Estimates, from a fitted model

For each compound: ML-estimated highest optical mode frequency [meV]; ML-estimated Debye temperature [kelvins]; ML-estimated enthalpy of formation ΔH_f [eV atom⁻¹]; ML-estimated volume per atom [Å^3]; ML-estimated melting point [kelvins]
KRb2MnP6N6 = 131 380 -0.57 17.31 1100
Mn0.85In0.15O2.16H0.32 = 157 510 -1.78 9.98 1400
Li4Co7As6O24 = 116 450 -1.64 11.28 1400
Ba<sub>2</sub>NaClO<sub>6</sub> = 104 360 -1.80 14.08 1200
LiGaH4 = 236 290 -0.14 11.98 340
K<sub>2</sub>NaGa<sub>0.98</sub>Cr<sub>0.02</sub>F<sub>6</sub> = 68.0 400 -3.10 14.00 1200
Li<sub>4</sub>Ti<sub>2</sub>WO<sub>9</sub> = 106 530 -2.74 9.89 1400
Mn<sub>2</sub>MgFe(CO<sub>3</sub>)<sub>4</sub> = 183 530 -1.87 10.14 1200
CuCl<sub>4</sub>O<sub>10</sub> = 157 220 -0.15 15.01 370
CoSb<sub>2</sub>Se<sub>4</sub> = 30.6 170 -0.30 24.4 870
CdSn2Cl = 21.8 150 -0.44 27.7 550
VCrO<sub>2</sub> = 71.1 560 -2.13 10.01 2300
SiNi<sub>5</sub> = 44.9 450 -0.32 10.85 1500
EuZrSn<sub>2</sub>O<sub>7</sub> = 95.8 470 -2.77 12.88 2000
Sr<sub>0.7</sub>Sn<sub>0.3</sub>Br<sub>2</sub> = 19.8 160 -1.90 33.1 810
Fe<sub>2.02</sub>Ti<sub>0.98</sub>O<sub>4</sub> = 86.1 470 -2.21 11.13 1700